Machine-learning estimates for possibly hypothetical materials:

At the ML-r²SCAN+rVV10 with HSE06 band edges level, a Fd-3m TiW(110) [bcc (110)]/Pmc21 AlInN2(100) [wurtzite (11-20)] Schottky contact (remark: this method failed a lab check) shows an electron barrier of 0.19 eV.

At the ML-r²SCAN+rVV10 level, H22OsC26I3O4 (P-1) shows a hole mass of 11.0 m_e.

According to ML-r2SCAN meta-GGA, a (101)-oriented C2TaTh surface (Pnma) has a surface energy of 2.07 J/m².

According to ML-r2SCAN meta-GGA, Li2BaSe2 (I4/mmm) has a mean linear thermal expansion at 300 K of 20.9 ppm/K.

At the ML-HSE06 hybrid DFT level, Ce3Rb3S8Zr (P21) shows an estimated band gap of 2.44 eV.

At the ML-HSE06 hybrid DFT level, Ag3RbSc2Te5 (Cmcm) shows an estimated band gap of 1.24 eV.

At the ML-r²SCAN+U level, CrLaO6S (P-31c) (at 300 kelvin) shows an isotopically pure lattice thermal conductivity of 6.2 W/(m K).

At the ML-r2SCAN meta-GGA level, the Zr5Ge3/c-BN(001) contact shows an interface energy of 3.32 J/m².

According to ML-r2SCAN meta-GGA, the (010) surface of YLiGa4 (Cmcm) has a work function of 3.97 eV.

According to ML-r²SCAN+rVV10 with HSE06 band edges, Ni(001) in contact with C(111) (diamond structure) has an electron barrier of 3.98 eV.

According to ML-r²SCAN with HSE06 band edges, Al on Mg's site in MgSc2Se4 (Fd-3m) (in the growth that favours it most) (remark: further charges may be stable) has a formation energy with Fermi level in mid gap of -0.43 eV.

According to ML-r²SCAN+rVV10, P2SSr5Te (Cmc21) has a bulk modulus of 37.7 GPa.

At the ML-RPBE level, a (001)-oriented Fe3PdSi surface (P4mm) shows an adsorption energy of H by RPBE of -0.11 eV.

At the ML-r²SCAN+rVV10 level, Ru(0001) in contact with V-terminated V2AlC(0001) (211 MAX type) (remark: this method failed a lab check) shows a work of separation of 6.09 J/m².

At the ML-HSE06 hybrid DFT level, C6H14Cl2N2O2Pt (P-1) shows an electronic permittivity of 2.76.

According to ML-r²SCAN+rVV10, 1L WS2 supported on Nb2CS2 has a unrelaxed work of separation of 0.33 J/m².